These calculated values have been blurred a little, so none is exact

Compound  System  Functional  Charge-state transition level (0/−2) under the CBM [eV]
4H-SiC  Al on the Si site adjacent to F at an interstitial site (Al_Si–Fᵢ)  approximate HSE06  0.95